Estimates, from a fitted model

For each compound: ML-estimated c-axis length [Å]; ML-estimated melting point [kelvins]
Nb6FeSb2 (P-62m) = 3.59, 1922
Ca2O14Sb3Tb3 (R-3m, no. 166) = 14.3, 2037
Bi1.61Sb0.39Te1.3Se1.7 (R-3m, no. 166) = 36.1, 923
Ca3SbY3Ti2O14 (P321) = 7.2, 2025
Ag2Se6TeTi3 (P-62m, no. 189) = 7.9, 1266
Ba1.5Sr0.5Mn2CuP2O2 (I4/mmm, no. 139) = 18.3, 1579
Br8Cu9H19O19Pr3 (R-3, no. 148) = 9.2, 854
Cl4DyLi (I41/a, no. 88) = 11.0, 870